## Rb2ZnGeAsIr3 in P-3m1
ML-DFT (PBEsol) results
bulk modulus K: 49 GPa

## Mg(0001) on CdF2(111) (fluorite structure)
ML-r2SCAN+rVV10 results
remark: this method failed a lab check
interface separation energy: 1.3 J m⁻²